Estimated by a model fitted to DFT

Formula	System	Theory	Remark	Result
3C-SiC	Br-Pt pair (Br<sub>C</sub>–Pt<sub>Si</sub>)	ML-predicted HSE	shallow levels aren't counted	transition level above valence band (0/-1) 2.18 eV
c-Si	Bi-K pair (Bi<sub>Si</sub>–K<sub>i</sub>)	ML-estimated HSE	shallow levels aren't counted	transition level above valence band (+2/0) 0.91 eV